# Values estimated by a neural network for known or invented materials (not calculations)

According to ML-r2SCAN, O20 P4 Ta1 V3 (1 1 0) (space group P4) has a surface energy per unit area of 0.8 J/m².
At the ML-r2SCAN with HSE06 band edges level, the Y_Sr defect in Al1 Ge1 N1 Sr2 (space group P21/m) (remark: further charges may be stable) shows a transition level ε(0/-) measured from the VBM of 0.8 eV.